ML-r2SCAN+rVV10 predicts that Y2Lu4O9 (C2/m, #12) has a mean electron effective mass of 0.6 electron masses.
ML-r²SCAN gives non-crystalline Si35.9B2.7O32.5N28.9 (remark: a learned potential made the glass) a static dielectric constant of 5.8.
an ML model of the study of adsorption in HSE06 (starting from r2SCAN's structures) gives the (410) surface of Tc2O7 (Pbca, #61) an adsorption energy of F by HSE06 of 2.3 eV.
ML-r2SCAN+rVV10 gives non-crystalline germanium silicon lanthanum oxide (Ge0.69Si0.2La0.11O1.945) (remark: a learned potential made the glass) a density of 3.9 g/cm³.
ML-r²SCAN gives the (001) surface of AlNbO3 (P-1, #2) (from the bulk band edges) an ionization potential of 4.6 eV.
ML-RPBE predicts that the (0001) surface of MgIn2N (R-3m) has an adsorption energy of O by RPBE of 0.3 eV.
ML-r²SCAN predicts that the (0001) surface of Y3MgPt8 (R3m, #160) has a work function of 3.8 eV.
ML-r2SCAN+rVV10 predicts that 2L-Zn2Bi2Te5 (remark: this method failed a lab check) has a work of separation of 0.31 J/m².
ML-r²SCAN gives La8Ge5Te (I-4) an estimated band gap of 0.0 eV.
ML-r2SCAN with HSE06 band edges gives Au5Sn on AlAs(001) (remark: this method failed a lab check) an electron barrier of 1.1 eV.
ML-r2SCAN+rVV10 gives Ba6In2CuTe2Au4Se5 (C2) a shear modulus of 18 GPa.
ML-r2SCAN+rVV10 with HSE06 band edges predicts that the H_{i} defect in MgHg3S4 (P-43m, #215) (at the chemical potential limit most favorable to the defect) (remark: further charges may be stable) has a formation energy with Fermi level in mid gap of 0.6 eV.
ML-r2SCAN+D3 predicts that non-crystalline Te-Sb-Ge (14 at.% Sb and 6 at.% Ge, balance Te) (remark: a learned potential made the glass) has an estimated gap without tail states of 0.9 eV.
ML-r²SCAN gives Cd3Au/amorphous SiO2 (remark: a learned potential made the glass) a unrelaxed work of separation of 0.1 J/m².
ML-r2SCAN+rVV10 with HSE06 band edges predicts that the Rh(111)–Ga2O3(010) (β-gallia type) interface has an electron barrier of 1.4 eV.
ML-RPBE gives the (001) surface of OsPd2Cu (P4/mmm) an adsorption energy of N by RPBE of 0.7 eV.
ML-DD-RSH-CAM gives O vacancy in Nd2O3 (Ia-3) (remark: further charges may be stable; 4f levels left out) a transition level above valence band (0/-1) of 5.9 eV.
ML-r2SCAN+rVV10 gives the monolayer SnSe2/Ru(10-11) interface a unrelaxed work of separation of 6.0 J/m².
ML-r²SCAN gives LaAgTeSe (P2_1, #4) a mean lattice thermal conductivity with one isotope of each element at 300 K by the Boltzmann equation in r2SCAN of 0.9 W/(m K).
ML-r2SCAN+rVV10 with HSE06 band edges predicts that In on Cd's site in MgCd2ZnSe4 (I-4) (in the growth that favours it most) (remark: further charges may be stable) has a formation energy with Fermi level in mid gap of -0.3 eV.
ML-r2SCAN with HSE06 band edges predicts that a film of NiAs on GaP(100) (remark: this method failed a lab check) has an electron barrier of 1.3 eV.
ML-r²SCAN predicts that a film of Pt7Cu on AlGaN2(0001) has an interface energy of 0.4 J/m².
ML-r2SCAN+rVV10 predicts that non-crystalline Al23.1Si19.6O24.1N33.2 (remark: a learned potential made the glass) has a Young's modulus of 196 GPa.
ML-r2SCAN with hybrid band edges predicts that amorphous Ta1O2.14P0.24 on GaN (remark: a learned potential made the glass; this method failed a lab check) has an electron barrier of 1.3 eV.
ML-r2SCAN+rVV10 with HSE06 band edges gives I-43d Bi4Ge3O12(100) on I41/a CaZnF4(001) a valence offset (film less substrate) of 2.3 eV.
ML-r2SCAN+rVV10 gives the (31-1) surface of Cs2N2I (C2/m, #12) a work function of 1.9 eV.
ML-r²SCAN predicts that Na on GaSb(001) has an interface energy of -1.3 J/m².
ML-HSE06 on a learned potential's paths predicts that zinc vacancy (Vac_{Zn}) diffusion in ZnP2 (P4_32_12, #96) (ion charge: 2, path: the easiest) has a migration barrier of 1.2 eV.
ML-r²SCAN gives MgSi(SbO3)2 (R-3, #148) a shear modulus of 53 GPa.
ML-r²SCAN predicts that the (1-10) surface of BiMg2O2(VO4) (P-1, #2) has an ionization potential of 6.4 eV.
ML-r²SCAN predicts that the (10-10) surface of Ir4InSn3 (P63/mmc) has a surface energy of 1.4 J/m².
ML-r2SCAN with HSE06 band edges gives the F_{O} defect in YAgO2 (P6_3/mmc, #194) (remark: further charges may be stable) a transition level above valence band (+1/0) of 2.8 eV.